{"formula": "Sc3GeS2", "sg": "Immm", "xc": "ML-r2SCAN", "Pugh's ductility index (B/G)": 1.44}
{"formula": "amorphous Mg55Pb45 oxide", "xc": "ML-r2SCAN with HSE06's shift", "remark": "a learned potential made the glass; this method failed a lab check", "refractive index (633 nm)": 2.156}
{"formula": "I₃KLiRb", "sg": "P2₁/m", "xc": "ML-r2SCAN+rVV10", "E_coh [eV per atom]": 2.86}
{"formula": "CoAl(110) in contact with cubic perovskite-type KMgF₃(110)", "xc": "ML-r2SCAN+rVV10", "remark": "this method failed a lab check", "W_ad (capped at 2γ_metal) [J m-2]": 0.59}
{"formula": "tetragonal AgInS₂(101) with a cubic HfRu(110) overlayer", "xc": "ML-r2SCAN+rVV10", "shortest nearest-neighbour distance across the interface [Å]": 2.41}
{"formula": "MgS₂", "sg": "C2/c", "xc": "ML-r2SCAN+rVV10", "estimated change in band gap per unit volumetric strain [eV]": 0.15}
{"formula": "Ni-W-N-Si glass (34 at.% W, 14 at.% N and 3 at.% Si, balance Ni)", "xc": "ML-r2SCAN", "remark": "a learned potential made the glass", "average coordination number": 10.9}
{"formula": "Pt₃RhTe₈", "sg": "C2/m", "xc": "ML-r2SCAN", "dip reflectance [%]": 57.2}
{"formula": "AsB₂P", "sg": "P-4m2", "case": "Pᵢ center, in the growth that favours it most", "xc": "ML-r2SCAN with HSE06 band edges", "remark": "further charges may be stable", "formation energy at the VBM for charge state 0 [eV]": 6.55}
{"formula": "Ba₄MgNb₂O₁₂Ti", "sg": "R-3m", "xc": "ML-r2SCAN", "E_coh [eV per atom]": 6.36}
{"formula": "ZnSO₄ (zinc sulfate)", "sg": "Cmcm", "xc": "ML-r2SCAN", "conduction-band polaron mass [m_e]": 0.79}
{"formula": "V2GeN", "sg": "P63/mmc", "xc": "ML-r2SCAN", "volume dependence of the magnetic moment, ∂ln m/∂ln V": 4.25}